Machine-learning estimates, not calculations

At the ML-HSE06 level, a single S atom replacing O and the Cr_i defect side by side in monoclinic HfO2 (P21/c) (remark: shallow levels aren't counted) shows a +2/+1 ionization level above the VBM of 2.88 eV.